Fe2AsO4I (C2/c) was studied in ML-r2SCAN+U, where its energy change from FM to the most stable non-FM ordering equals -20 meV per magnetic atom.